## MgZrIrGe in P4mm
ML-r²SCAN results
Debye-averaged speed of sound: 2.42 km/s

## Ru2VSi in P4/mmm
ML-r²SCAN results
spectral extent of optical hyperbolicity: 0.024 eV

## Sc4Zn in Fmmm
ML-r²SCAN results
450 nm reflectance: 45.3 %

## Li2Ca3PuO6 in C2/m
ML-r²SCAN+U results
predicted lowest direct bandgap: 1.97 eV

## AsCo4Au3 in P4/mmm
ML-r²SCAN results
magnetic moment per atom: 0.262 Bohr magnetons per atom

## SrNi2Ga10 in Cmcm
ML-r²SCAN results
lightness in the CIE L*a*b* color space: 87.1

## KCaAs in P4/nmm
ML-r²SCAN+rVV10 shifted to the HSE06 gap results
birefringence at a wavelength of 589 nm: 0.056

## Na5Ir8B8 in I4/mmm
ML-r²SCAN+rVV10 results
C11: 254 GPa

## Zr7Ga3Cu in P-6m2
ML-r²SCAN results
650 nm reflectance: 53.1 %

## LuAg2Ir3 in P6/mmm
ML-r²SCAN results
lowest principal unscreened plasma frequency: 3.50 eV

## ZrV2O6 in C2/c
ML-r²SCAN+U results
max. atomic moment: 0.84 μB

## Sc4Ge3 in I-43d
ML-r²SCAN results
Young's modulus: 137 GPa

## BaIn2ZrO6 in P-1
ML-r²SCAN results
density ρ: 6.06 g/cm3

## Mo4YC2Sb in I4mm
ML-r²SCAN results
visible light transmittance of a 10 nm film: 23.2 %

## Ga10Si2Ge3Te5 in I-42d
ML-r²SCAN and r²SCAN+rVV10 results
ionic contribution to the dielectric constant: 2.03

## ZnSb7Pd15Pb4 in Cmm2
ML-r²SCAN results
density of states at the Fermi energy including spin-orbit interaction: 0.371 per eV per atom